Estimated by a model fitted to DFT

Q: What does surrogate r2SCAN+rVV10 give for hexagonal Ti$_{2}$InN (0001)/cubic YPd$_{3}$ (111)?
A: The ideal work of separation is 3.77 J m-2.

Q: What does surrogate r2SCAN+rVV10 give for I4/mmm In(001) on Pnma GeS(100) (remark: this method failed a lab check: work of separation)?
A: The ideal work of separation is 0.46 J m-2.

Q: What does surrogate r2SCAN+rVV10 give for chalcopyrite CuAlTe$_{2}$ (103)/orthorhombic InS (101)?
A: The ideal work of separation is 0.38 J m-2.

Q: What does surrogate r2SCAN+rVV10 give for cubic Mo$_{3}$Ge (100)/hexagonal AlN (10$\bar{1}$0) (remark: this method failed a lab check: work of separation)?
A: The ideal work of separation is 2.76 J m-2.

Task: estimate the surrogate r2SCAN+rVV10 result for cubic SrTl (111)/hexagonal WC (11$\bar{2}$0).
Answer: ideal work of separation 2.53 J m-2

Q: What does surrogate r2SCAN+rVV10 give for cubic LaS (100)/orthorhombic RbO (001) (remark: this method failed a lab check: work of separation)?
A: The ideal work of separation is 0.21 J m-2.

Q: What does surrogate r2SCAN+rVV10 give for hexagonal Ho (10$\bar{1}$1)/ζ-Fe2N-type V$_{2}$C (010)?
A: The ideal work of separation is 3.8 J m-2.

Q: What does surrogate r2SCAN+rVV10 give for a Hf (0001) coating on Ca-terminated orthorhombic perovskite-type CaZrO$_{3}$ (010) (remark: this method failed a lab check: a work of adhesion's change between two substrates)?
A: The ideal work of separation is 1.78 J m-2.

Task: estimate the surrogate r2SCAN+rVV10 result for orthorhombic YGe (010)/C15 PrPt$_{2}$ (110).
Answer: ideal work of separation 2.92 J m-2

Q: What does surrogate r2SCAN+rVV10 give for Pm-3m Sr3SnO(110) on Fm-3m GeTe(110) (remark: this method failed a lab check: work of separation)?
A: The ideal work of separation is 1.16 J m-2.

Q: What does surrogate r2SCAN+rVV10 give for ε-Cu$_{15}$Si$_{4}$ (110)/face-centered cubic Pt (111)?
A: The ideal work of separation is 3.82 J m-2.

Q: What does surrogate r2SCAN+rVV10 give for rhombohedral RbSmS$_{2}$ (0001)/rhombohedral NiBr$_{2}$ (0001)?
A: The ideal work of separation is 0.2 J m-2.